Predictions of a model fitted to DFT for possibly hypothetical materials:

Within ML-r²SCAN+rVV10 with HSE06 band edges, Pm-3n Nb3Te(110) on I-42d CuPN2(110) (remark: this method failed a lab check) is found to have an Ec − EF at the interface of 1.98 eV. YZn2SbO6 (No. 1) was studied in ML-hybrid DFT (HSE06), where its ε∞ equals 3.80. Within ML-r²SCAN+rVV10 with HSE06 band edges, monolayer phosphorene on Fe(110) (remark: this method failed a lab check) is found to have an Ec − EF at the interface of 0.60 eV. Within ML-r²SCAN+rVV10, a cubic magnesium aluminate (110)/P-AuBr(001) stack, lattice match 2 (remark: this method failed a lab check) is found to have a W_sep of 0.29 J m-2. a-Sb31Ti22Te47 was studied in ML-DFT (r2SCAN) (remark: a learned potential made the glass), where its DC dielectric constant equals 32.4. Within ML-DFT (r2SCAN), the (001) facet of Zr4PtSi4 (No. 12) is found to have a work function φ of 4.16 eV. MnZrCl6 (No. 163) was studied in ML-DFT (r2SCAN), where its ion-clamped dielectric constant (r²SCAN) equals 3.41. Within ML-DFT (r2SCAN), MnFe4Zn (No. 13) is found to have a plasma frequency of 4.54 eV. Within ML-r²SCAN+rVV10, amorphous Hf54Si33Al13 oxynitride with 13% N (remark: a learned potential made the glass) is found to have an energy of formation of -3.11 eV atom⁻¹. a cubic strontium titanate (110)/CrB-type tantalum monoboride (111) stack, lattice match 3 was studied in ML-r²SCAN+rVV10 (remark: this method failed a lab check), where its W_sep equals 2.10 J m-2. Within ML-r²SCAN with hybrid band edges, the Si3Ge–a-Ga2O3 interface (remark: a learned potential made the glass; this method failed a lab check) is found to have an electron tunneling barrier of -0.42 eV. Sr2Ca14ZnSi8Pt7 (No. 63) was studied in ML-r²SCAN, from the Fermi surface, where its mean plasma energy ħω_p equals 1.98 eV. Within ML-r²SCAN with HSE06 band edges, a fluorine substitutional on sulfur in ordered MgSe0.2S0.8 (No. 139) (under the most favorable growth conditions for the defect) (remark: further charges may be stable) is found to have an E_form (EF at midgap) of 0.18 eV. Within ML-DFT (r2SCAN), the (100) facet of Sc2AuN (No. 63) is found to have a specific surface energy of 1.52 J m-2. Ta2PdNi5 (No. 55) was studied in ML-DFT (r2SCAN), where its plasma frequency equals 2.91 eV. Within ML-HSE06 + SOC, CdSe0.3125Te0.6875/AlSb on CdSe0.6875Te0.3125(001) (remark: this method failed a lab check) is found to have a barrier height for electrons going from the first layer to the second layer of 0.86 eV. K2FeGaO4 (No. 89) was studied in ML-hybrid DFT (HSE06), where its ε∞ equals 3.08. Within ML-DFT (r2SCAN), amorphous Ca61Nb18Ta16Zr5 oxide (remark: a learned potential made the glass) is found to have a DC dielectric constant of 16.5. Within ML-r²SCAN with HSE06's shift, amorphous La64Cu36 oxide (remark: a learned potential made the glass; this method failed a lab check) is found to have a predicted Tauc band gap of 3.96 eV. Cs2GeF6 (No. 164) was studied in ML-r²SCAN0 (remark: without LO-TO splitting), where its ω_max(Γ) equals 616 cm-1. The (112) facet of Ag3P (No. 63) was studied in ML-DFT-PBEsol, where its work function φ equals 4.70 eV. P63/mmc InGaO3(10-10) on R-3c Al2O3(0001), fit 2 was studied in ML-r²SCAN+rVV10 with HSE06 band edges, where its barrier height for holes going from the film to the substrate equals 0.13 eV. amorphous Al52La48 oxynitride with 49% N was studied in ML-r²SCAN+rVV10 (remark: a learned potential made the glass), where its modulus of elasticity equals 104 GPa. Within ML-DFT (r2SCAN), ScPt2Mg (P4/mmm) is found to have a predicted bandgap energy of 0.00 eV.